SrAc2H8 (No. 71), calculated at 300 K by ML-DFT-r2SCAN => isotopically pure lattice thermal conductivity 6.6 W/mK
a-Al2O3 covered by largely disordered HfNi by ML-DFT-r2SCAN (remark: a learned potential made the glass; this method failed a lab check) => effective metal work function 3.65 eV
MgGa3Cu3Ni5 (No. 160) by ML-DFT-r2SCAN => shear modulus 52 GPa
YMgInCl6 (No. 166) by ML-r²SCAN+rVV10 (remark: without LO-TO splitting) => highest optical phonon frequency at Γ 323 1/cm
AuGaSnSe3 (Cmcm) by ML-r²SCAN+rVV10 (remark: without LO-TO splitting) => highest optical phonon frequency at Γ 249 1/cm
HfI2Cl2 (P2/c), Se on Cl's site by an ML model of the study of a defect (r²SCAN+rVV10, against HSE06's band edges) (remark: further charges may be stable) => formation energy of the defect with the Fermi level at mid-gap, under growth conditions that favour it 0.83 eV
C13H18IClO3 (No. 4) by ML-r²SCAN+rVV10 => valence-band hole effective mass 10.4 m_e
InSnS3 (No. 220) by ML-DFT-HSE06 => estimated electronic band gap 0.00 eV